Estimates for ideal, clean interfaces

When P213 CoSi(111) on Pm-3m FeRh(100) is calculated with surrogate r2SCAN+rVV10, the work of separation W_sep is 4.21 J/m².